Estimates for ideal, clean interfaces

ML-r2SCAN+rVV10 gives cubic TiRu(111) covered by hexagonal Nb5N6(0001) a W_sep of 4.04 J/m². ML-r2SCAN+rVV10 gives rhombohedral Pt3Te4(0001) covered by hexagonal NbGe2(10-10) a W_sep of 1.35 J/m². ML-r2SCAN+rVV10 gives cubic LaSn3(100) covered by orthorhombic TiSi(110) a W_sep of 1.87 J/m². ML-r2SCAN+rVV10 predicts that hexagonal BeO(11-20) covered by cubic KH(100) has a W_sep of 0.25 J/m². ML-r2SCAN+rVV10 gives P63/mmc MgMoN2(0001) on P21 HfZrO4(102) [ferroelectric hafnia (210)] a W_sep of 2.01 J/m². ML-r2SCAN+rVV10 predicts that TiSi2(001) [Cmcm] covered by cubic ScAs(100) has a W_sep of 1.37 J/m². ML-r2SCAN+rVV10 gives I41md TaAs(001) on Fm-3m SrO(100) (remark: this method failed a lab check: work of separation) a W_sep of 0.84 J/m². ML-r2SCAN+rVV10 gives cubic SrTiO3(100) covered by tetragonal Zr3Si(100) (remark: this method failed a lab check: work of separation) a W_sep of 2.85 J/m². ML-r2SCAN+rVV10 gives trigonal Er2O2Se(01-11) covered by cubic TbHg(100) (remark: this method failed a lab check: work of separation) a W_sep of 1.89 J/m². ML-r2SCAN+rVV10 predicts that tetragonal TiAl3(101) covered by tetragonal MnGa(001) has a W_sep of 3.49 J/m². ML-r2SCAN+rVV10 predicts that trigonal CaMg2As2(0001) covered by W(111) [Im-3m] (remark: this method failed a lab check: work of separation) has a W_sep of 2.9 J/m². ML-r2SCAN+rVV10 predicts that hexagonal BN(0001) covered by rhombohedral Bi(01-15) (remark: this method failed a lab check: work of separation) has a W_sep of 0.27 J/m². ML-r2SCAN+rVV10 predicts that Pm-3m SrHg(100) on P6/mmm TiB2(10-11) has a W_sep of 1.85 J/m². ML-r2SCAN+rVV10 predicts that tetragonal TeO2(100) covered by hexagonal ZrB2(10-11) (remark: this method failed a lab check: work of separation) has a W_sep of 1.59 J/m². ML-r2SCAN+rVV10 gives trigonal CaI2(0001) covered by cubic Al(100) (remark: this method failed a lab check: work of separation) a W_sep of 0.23 J/m². ML-r2SCAN+rVV10 predicts that Pb(111)/KBr(110) (remark: this method failed a lab check: a work of adhesion's change between two substrates) has a W_sep of 0.3 J/m². ML-r2SCAN+rVV10 gives orthorhombic SrIn2O4(001) covered by orthorhombic NiSi(011) (remark: this method failed a lab check: work of separation) a W_sep of 2.1 J/m². ML-r2SCAN+rVV10 predicts that Pmmn Ag3Sn(100) on Fm-3m ZrO2(111) (remark: this method failed a lab check: work of separation) has a W_sep of 0.6 J/m². ML-r2SCAN+rVV10 gives cubic PdCu3(111) covered by hexagonal CoSn(0001) a W_sep of 3.66 J/m². ML-r2SCAN+rVV10 predicts that tetragonal CuAu(001) covered by cubic Au(111) has a W_sep of 3.03 J/m². ML-r2SCAN+rVV10 gives cubic Al(110) covered by cubic TbHg(100) a W_sep of 2.53 J/m². ML-r2SCAN+rVV10 gives monoclinic TaAs2(20-1) covered by cubic TiN(100) a W_sep of 1.32 J/m². ML-r2SCAN+rVV10 gives cubic GaSb(100) covered by tetragonal LaCuOS(001) a W_sep of 1.29 J/m². ML-r2SCAN+rVV10 gives tetragonal Nb3Si(100) covered by monoclinic Ni3Sn4(100) a W_sep of 3.7 J/m². ML-r2SCAN+rVV10 gives cubic ZrRu(100) covered by cubic TaIr3(110) a W_sep of 5.36 J/m². ML-r2SCAN+rVV10 predicts that hexagonal SrAgP(0001) covered by orthorhombic Cu3Al(100) (remark: this method failed a lab check: work of separation) has a W_sep of 1.58 J/m². ML-r2SCAN+rVV10 gives tetragonal Ca3BN3(110) covered by cubic CuI(111)B a W_sep of 0.39 J/m². ML-r2SCAN+rVV10 predicts that tetragonal Nb4N5(001) covered by cubic YSb(100) has a W_sep of 1.11 J/m². ML-r2SCAN+rVV10 predicts that Ni(001) on TiSi(210) (FeB structure) (remark: this method has passed no lab check, and failed one on pairs that react) has a W_sep of 4.59 J/m². ML-r2SCAN+rVV10 gives Pm-3m RbCaF3(100) on P-3m1 CaO2H2(0001) a W_sep of 0.54 J/m². ML-r2SCAN+rVV10 gives monoclinic NdS2(100) covered by hexagonal WSe2(0001) a W_sep of 0.37 J/m². ML-r2SCAN+rVV10 predicts that orthorhombic Cs2P3(001) covered by tetragonal MoB(001) (remark: this method failed a lab check: work of separation) has a W_sep of 0.52 J/m².